Machine-learning estimates, not calculations

1. hafnon (HfSiO₄), In–vacancy complex (In_Si–Vac_Hf): ML-predicted hybrid DFT (HSE06) pairing energy (neutral pair from neutral constituents, energy released on pairing) 1.99 eV
2. ordered Hf₀.₅Zr₀.₅O₂ (Pc, No. 7), As–Li complex (As_Hf–Li_Zr), atomically ordered alloy: ML-predicted hybrid DFT (HSE06) pairing energy (neutral pair from neutral constituents, energy released on pairing) 3.4 eV
3. tetragonal SrTiO₃ (I4/mcm, No. 140), As–K complex (As_O–Kᵢ): surrogate hybrid DFT (HSE06) pairing energy ((As_O-Kᵢ)•• formed from As_O• + Kᵢ•, energy released on pairing) 0.06 eV
4. wurtzite AlN (P6₃mc, No. 186), Hf–Na complex (Hf_Al–Na_Al): ML-estimated hybrid DFT (HSE06) pairing energy (EF at the CBM, energy released on pairing) 0.42 eV
5. hexagonal GaN, As–Hf complex (As_N–Hf_Ga): ML-predicted hybrid DFT (HSE06) pairing energy (neutral pair from neutral constituents, energy released on pairing) -0.17 eV
6. cubic Sc₂O₃, S–Sr complex (S_O–Sr_Sc): ML-predicted hybrid DFT (HSE06) pairing energy ((S_O-Sr_Sc)′ formed from S_O× + Sr_Sc′, energy released on pairing) 0.19 eV
7. diamond cubic Si (Fd3̄m, No. 227), Co–Fe complex (Coᵢ–Feᵢ): ML-hybrid DFT (HSE06) pairing energy (EF at the VBM, energy released on pairing) -0.18 eV
8. alpha-SnO, S–Ta complex (S_O–Ta_Sn): ML-hybrid DFT (HSE06) pairing energy (EF at midgap, energy released on pairing) 0.01 eV
9. monoclinic HfO₂ (P2₁/c, No. 14), K–O complex (K_Hf–Oᵢ): ML-predicted hybrid DFT (HSE06) pairing energy ((K_Hf-Oᵢ)′′′′′ formed from K_Hf′′′ + Oᵢ′′, energy released on pairing) -0.35 eV
10. diamond-cubic Ge (Fd3̄m, No. 227), Ga–Te complex (Ga_Ge–Te_Ge): estimated hybrid DFT (HSE06) pairing energy (neutral pair from neutral constituents, energy released on pairing) 1.58 eV
11. low quartz (SiO₂), Se–Zr complex (Se_O–Zr_Si): surrogate hybrid DFT (HSE06) pairing energy (neutral pair from neutral constituents, energy released on pairing) 0.14 eV
12. 4H-SiC, Au–Mg complex (Au_Si–Mg_C): ML-estimated hybrid DFT (HSE06) pairing energy ((Au_Si-Mg_C)•• formed from Au_Si× + Mg_C••, energy released on pairing) 2.85 eV